Learned estimates of DFT results for real and hypothetical materials.

Task: estimate the ML-r²SCAN+rVV10 result for Sc(0001)/andalusite-structured Al2SiO5(101) (remark: this method failed a lab check).
Answer: interfacial cleavage energy 1.90 J m-2

Task: estimate the ML model of a dielectric-dependent hybrid+SOC result for the junction between β-Al0.75In0.5Ga0.75O3 and β-(AlxGa1−x)2O3 (x = 0.375), pseudomorphic on β-Al0.25Ga1.75O3(010) (remark: this method failed a lab check).
Answer: conduction band offset ΔEc (positive if lower in β-Al0.75In0.5Ga0.75O3) 0.87 eV

Task: estimate the ML-r²SCAN with HSE06 band edges result for N-terminated diamond(001) covered by Cr3Ge (remark: this method failed a lab check).
Answer: barrier height ΦBn 3.19 eV

Q: What does ML-r²SCAN+rVV10 give for tetragonal W5Si3(110) on X1-La2SiO5(100) (remark: this method failed a lab check)?
A: The work of separation (WoS) is 1.49 J m-2.

Task: estimate the ML-DFT-r2SCAN result for Tb2Cd7 (Cmmm) (remark: 4f levels left out).
Answer: predicted energy band gap 0.00 eV

Task: estimate the ML-r²SCAN with HSE06 band edges result for the oxygen vacancy in Li4TaAs3O12 (R3) (under the most favorable growth conditions for the defect) (remark: further charges may be stable).
Answer: formation energy (EF = Eg/2) 1.04 eV

Task: estimate the ML-RPBE result for the (110) zinc monosulfide surface (F-43m).
Answer: RPBE Ead(CH3) 2.03 eV

Task: estimate the ML-DFT-r2SCAN result for Cs4CuPu3O12 (P-1).
Answer: CBM effective mass 4.3 m₀

Q: What does ML-DFT-r2SCAN give for NaLi15O8 (P42212) (T/K = 300)?
A: The κ_lat without phonon-isotope scattering is 4.6 W/m·K.

Task: estimate the ML-RPBE result for the (112) TaW2B4 surface (Immm).
Answer: RPBE Ead(CO) -1.36 eV

Q: What does ML-DFT-r2SCAN give for Ba2AgSn (P21/m)?
A: The formation energy per atom is -0.53 eV/atom.

Task: estimate the ML-DFT-r2SCAN result for the amorphous ZrO2–AgRu interface (remark: a learned potential made the glass; this method failed a lab check).
Answer: eWF 4.07 eV

Q: What does ML-DFT-r2SCAN give for LaCo3Cu2 (P6/mmm)?
A: The unscreened plasma frequency is 3.33 eV.

Q: What does ML-DFT-r2SCAN give for BaHo3MgTl4 (P4/mmm)?
A: The formation energy per atom is -0.41 eV/atom.

Task: estimate the ML-DFT-r2SCAN result for La3ScMg2 (C222).
Answer: compression modulus 32.6 GPa

Q: What does ML-r²SCAN, quasi-harmonic to first order give for Yb5Ir2B (I4/mcm)?
A: The mean linear thermal expansion coefficient at 300 K from r2SCAN is 12.8 ppm/K.

Q: What does ML-DFT-r2SCAN give for glassy (SiO2)0.554(BaO)0.359(Ta2O5)0.087 (remark: a learned potential made the glass)?
A: The static dielectric constant is 9.7.

Task: estimate the ML-r²SCAN+rVV10 result for a stack of two NiI2 monolayers (remark: this method failed a lab check).
Answer: reversible work of separation per unit interface area 0.228 J m-2

Task: estimate the ML-r²SCAN+rVV10 result for body-centered tetragonal In(110) on orthorhombic CaH2(001), fit 3 (remark: this method failed a lab check).
Answer: work of separation (WoS) 0.67 J m-2

Task: estimate the ML-r²SCAN+rVV10 with HSE06 band edges result for interstitial Ni in SnSe2 (P-3m1) (in the growth that favours it most) (remark: further charges may be stable).
Answer: formation energy (EF = Eg/2) 0.08 eV

Q: What does ML-r²SCAN+D3 give for glassy Ge10As15Sb15Se60 (at.%) (remark: a learned potential made the glass)?
A: The ΔEf is -0.13 eV/atom.

Q: What does ML-DFT-r2SCAN give for the (111) Tl2InSbI6 surface (Fm-3m)?
A: The ionization energy is 5.41 eV.

Q: What does ML-r²SCAN+rVV10 with HSE06 band edges give for Pd(111)/SiC(10−10) (4H type)?
A: The barrier height ΦBn is 1.90 eV.

Task: estimate the ML-r²SCAN+rVV10 with HSE06 band edges result for I-42m Cu2CdGeTe4(110) on Fddd Sc2Se3(001).
Answer: valence band offset ΔEv (positive if lower in Sc2Se3) 0.41 eV